Read every value below as a machine-learned estimate of what the stated method would give, not as a calculation or measurement. Some random noise has been added.

We consider a single vanadium interstitial at the buried interface of amorphous Sc0.9Hf0.1O1.55-covered Si(001) (remark: an idealized interface; a learned potential made the glass), for which the surrogate r2SCAN segregation energy (best interface site versus semiconductor bulk, negative values favour pile-up) is -0.5 eV.
With the surrogate r2SCAN functional, the interface segregation energy (lowest-energy interface site minus semiconductor bulk site) for Bi occupying one Si site sitting between the VRh (relaxed from COD 1523175) film and the Si(001) surface (remark: an idealized interface) works out to about -1.11 eV.
For the dopant segregation energy (positive if the dopant prefers the semiconductor interior to every interface site) for the Mo3Ge/SiGe(110) interface with vanadium at an interstitial site (remark: an idealized interface), the surrogate r2SCAN value is -2.94 eV.
According to surrogate r2SCAN, the bulk-to-interface segregation energy for one Na atom in an interstitial position at an interface site in the Sb/Si(110) stack (remark: an idealized interface) equals -2.64 eV.
The surrogate r2SCAN number for the energy of segregation (dopant at the optimal interface site minus dopant in the semiconductor) of the S_i defect placed at the W-on-Ge(001) interface (remark: an idealized interface) is -1.6 eV.
Surrogate r2SCAN puts the interfacial segregation energy (energy at the preferred interface site, taking the semiconductor interior as zero) for an extra Cl atom between lattice sites at the interface of Ge(111) with an overlayer of NiSi2 (remark: an idealized interface) at -0.7 eV.
The surrogate r2SCAN data give the interface segregation energy for the NbGe2/Ge(110) interface with the Ti_i defect (remark: an idealized interface) as -2.88 eV.
Question: For C on a host lattice site at the boundary between Ge(001) and a film of Pd5In3 (remark: an idealized interface), what is the interfacial dopant segregation energy in surrogate r2SCAN? Answer: about -0.4 eV.
Property: segregation energy; system: the C_Si substitutional defect at the interface that Si(111) forms with Ir (fcc) (remark: an idealized interface); surrogate r2SCAN value: -0.7 eV.
As for In occupying one Si site located at the Si(111)/W boundary (remark: an idealized interface), the best-site segregation energy with surrogate r2SCAN comes out at about -1.25 eV.
Our surrogate r2SCAN estimate of the interfacial segregation energy for a single N atom replacing Ge located at the Ge(111)/Ir2Si boundary (remark: an idealized interface) is about -1.6 eV.
As for one B atom in place of a host Si atom in the interfacial region of La5Si3 (relaxed from COD 1531377)/SiGe(001) (remark: an idealized interface), the interface segregation energy with surrogate r2SCAN comes out at -0.9 eV.
Based on surrogate r2SCAN, the minimum segregation energy (interface minus semiconductor interior, at the most favourable site) for Ge at a site normally held by Si placed at the NbPt2-on-Si(111) interface (remark: an idealized interface) is estimated at -0.1 eV.
